InTaO$_{4}$(010) (wolframite structure) with a Cd(0001) overlayer by ML-r2SCAN+rVV10 (remark: this method failed a lab check) -> work of separation 0.77 J/m^2
Hg2BrF (space group Cm) by ML-hybrid DFT (HSE06) -> estimated band gap 2.59 eV